Estimated by a model fitted to DFT

When a vacant As site in the first coordination shell of one F atom in place of a host As atom in cubic BAs (F-43m) is calculated with ML-estimated HSE06, the reaction energy gain for F_As(0) + v_As(0) → F_As–v_As(0) is 1.33 eV.

When interstitial iron beside the oxygen vacancy in tetragonal SrTiO3 (I4/mcm) is calculated with ML-HSE06, the binding energy (positive if they attract) (v_O(+2) + Fe_i(+2) → v_O–Fe_i(+4)) is 0.18 eV.

When the 1NN complex of Fe on the Ti sublattice with the Ga_Ti substitutional defect in rutile TiO2 is calculated with surrogate HSE06, the binding energy (positive if they attract) (Fe_Ti(+1) + Ga_Ti(-1) → Fe_Ti–Ga_Ti(0)) is 0.17 eV.

We ran surrogate HSE06 on the first-neighbour pair formed by one Cu atom in an interstitial position and P substituting for Si in silicon and found that its binding energy when E_F lies at the valence band's top is -0.46 eV.

We ran ML-predicted HSE06 on the 1NN complex of the Co interstitial with a single Y atom replacing Al in 2H-AlN and found that its neutral binding energy is 0.47 eV.

When a C_Hf substitution next to Ca at a Hf site in monoclinic HfO2 (P21/c) is calculated with estimated HSE06, the defect-pair binding energy for C_Hf(+2) + Ca_Hf(0) → C_Hf–Ca_Hf(+2) is 1.58 eV.

When an extra Cu atom between lattice sites paired with Te on the As sublattice at nearest-neighbour distance in zinc-blende AlAs (F-43m) is calculated with ML-predicted HSE06, the binding energy (attraction positive) for Te_As(+1) + Cu_i(-1) → Te_As–Cu_i(0) is 0.68 eV.

When the Cu_Zn-Hf_Zn complex in B4 ZnO is calculated with estimated HSE06, the binding energy (positive if they attract) (Cu_Zn(0) + Hf_Zn(+2) + e⁻ → Cu_Zn–Hf_Zn(+1)) is 0.81 eV.

We ran ML-predicted HSE06 on P substituting for S as a nearest neighbour of the Li interstitial in zinc-blende ZnS and found that its energy gain upon P_S(0) + Li_i(+1) → P_S–Li_i(+1) is 0.32 eV.

We ran ML-HSE06 on a nearest-neighbor pair of substitutional Hf on the Ga sublattice and As in place of one O atom in crystalline InGaZnO4, with Ga and Zn ordered in rows and found that its binding energy for all-neutral constituents is 1.25 eV.

We ran ML-estimated HSE06 on Li substituting for Mo adjacent to a single C atom replacing S in molybdenite (MoS2) (P63/mmc) and found that its stabilization energy of the pair in C_S(-1) + Li_Mo(-1) → C_S–Li_Mo(-2) is 0.89 eV.

We ran surrogate HSE06 on a nearest-neighbor pair of hafnium at a lanthanum site and a C_O substitution in hexagonal La2O3 and found that its binding energy, neutral complex from neutral partners is 2.58 eV.

We ran ML-HSE06 on phosphorus on the sulfur site beside aluminum on the tungsten site in 2H-WS2 (P63/mmc) and found that its binding energy evaluated at the valence band's top is 0.51 eV.

We ran ML-estimated HSE06 on substitutional Al on the Cu site adjacent to the Sr_Cu substitutional defect in cuprite (Cu2O) and found that its neutral-state association energy is 0.34 eV.

We ran surrogate HSE06 on the As-on-O substitution paired with a single Li interstitial at nearest-neighbour distance in rutile GeO2 and found that its pair binding energy (As_O(+5) + Li_i(+1) → As_O–Li_i(+6)) is -1.13 eV.

We ran ML-HSE06 on the nearest-neighbour pair of one Li atom in an interstitial position and the Zn-on-In substitution in bixbyite In2O3 and found that its binding energy, neutral complex from neutral partners is 2.58 eV.